Machine-learning estimates, not calculations

Q: What does ML-estimated r2SCAN+rVV10 give for hexagonal TaSi$_{2}$(10$\bar{1}$0)/cubic LaCd(110)?
A: The work per unit area to separate the interface into two free surfaces is 2.82 J m⁻².

Task: estimate the ML-estimated r2SCAN+rVV10 result for cubic KHgF$_{3}$(100)/trigonal HfSe$_{2}$(0001).
Answer: work per unit area to separate the interface into two free surfaces 0.34 J m⁻²

Q: What does ML-estimated r2SCAN+rVV10 give for orthorhombic CaZrO$_{3}$(010)/cubic MgAl$_{2}$O$_{4}$(100)?
A: The work per unit area to separate the interface into two free surfaces is 2.29 J m⁻².

Task: estimate the ML-estimated r2SCAN+rVV10 result for tetragonal HfSiS(001)/cubic SrTiO$_{3}$(100) (remark: this method failed a lab check: work of separation).
Answer: work per unit area to separate the interface into two free surfaces 0.5 J m⁻²

Task: estimate the ML-estimated r2SCAN+rVV10 result for cubic V$_{3}$Si(100)/orthorhombic K$_{2}$PtS$_{2}$(001) (remark: this method failed a lab check: work of separation).
Answer: work per unit area to separate the interface into two free surfaces 0.74 J m⁻²

Task: estimate the ML-estimated r2SCAN+rVV10 result for orthorhombic BaNb$_{2}$O$_{6}$(021)/cubic KH(100).
Answer: work per unit area to separate the interface into two free surfaces 0.46 J m⁻²

Q: What does ML-estimated r2SCAN+rVV10 give for tetragonal Pa(110)/tetragonal BaSe$_{3}$(100) (remark: this method failed a lab check: work of separation)?
A: The work per unit area to separate the interface into two free surfaces is 3.82 J m⁻².

Q: What does ML-estimated r2SCAN+rVV10 give for hexagonal Hf$_{5}$Ge$_{3}$(0001)/rhombohedral Bi$_{2}$Se$_{3}$(0001) (remark: this method failed a lab check: work of separation)?
A: The work per unit area to separate the interface into two free surfaces is 2.58 J m⁻².